Estimates, from a fitted model

For each compound: ML-estimated band gap energy [eV]; ML-estimated compression modulus [GPa]
CuGa0.24In0.76Te2, 1.06, 44
FeWFO4, 2.30, 90
Cr0.45Ge0.55Se, 0.69, 51
P63/mmc Ba3SrRu2O9, 1.15, 90
Cs6Bi2PdPb4Cl22, 1.96, 15
Zn2GaTe4, 1.53, 36
GeS0.6Se0.4, 1.39, 39
Sb0.15P0.85HN2, 4.29, 58